ML estimates for real and hypothetical materials (not first-principles results)

the PbSnO3–Ba0.5Pb0.5SnO3 heterointerface, pseudomorphic on KTaO3(001) was studied in an ML model of a dielectric-dependent hybrid + SOC (remark: this method failed a lab check), where its electron barrier from the first layer into the second equals -0.3 eV.